Estimates for ideal, clean interfaces

formula; method; remark; ideal work of separation [J m-2]
Im-3m Nb(100) on Cmcm HfGe2(010); ML-predicted r²SCAN+rVV10; -; 3.73
cubic MgAl2O4(110) on a cubic AlAs(110) substrate; ML-predicted r²SCAN+rVV10; -; 1.61
R-3c Ni3C(10-14) on P43212 Y2Ge2O7(001); ML-predicted r²SCAN+rVV10; this method failed a lab check: work of separation; 1.39
Pm-3m CuAu3(111) on Fm-3m K2Te(111); ML-predicted r²SCAN+rVV10; this method failed a lab check: work of separation; 0.57
cubic Au(100) on a cubic Bi2Ir2O7(100) substrate; ML-predicted r²SCAN+rVV10; -; 1.15
tetragonal SrO2(001) on a rhombohedral InF3(10-14) substrate; ML-predicted r²SCAN+rVV10; -; 0.82
cubic GaSb(100) on a tetragonal Ba2ZnN2(001) substrate; ML-predicted r²SCAN+rVV10; -; 1.45
tetragonal W5Si3(100) on an orthorhombic TiSi(210) substrate; ML-predicted r²SCAN+rVV10; -; 2.63